compound; space group; theory; predicted band gap E_g [eV]
FeNi4Se4; I-42m; ML-HSE; 0.00
Ga4Hg2GeSiP8; P2; ML-HSE; 1.86
Ta3Si2; P4/mbm; ML-HSE; 0.00
lithium ditungstate; P21/c; ML-HSE; 4.27
Hg6Cd3As3I2Br3; P-1; ML-HSE; 1.89
SnBeAsP; Cc; ML-HSE; 1.39
VAgLi2S4; C2; ML-HSE; 1.86
Sc16Ge7InSe32; P-43m; ML-HSEsol; 0.00